Estimates from a network trained on simulations for possibly hypothetical materials (not first-principles results)

With ML-r²SCAN, we obtain for Ba<sub>2</sub>Os<sub>2</sub>Th (No. 164) a heat of formation of 0.06 eV per atom.
With ML-r²SCAN+rVV10, we obtain for C<sub>6</sub>H<sub>14</sub>O<sub>4</sub>S<sub>2</sub> (No. 2) a heat of formation of -0.42 eV per atom.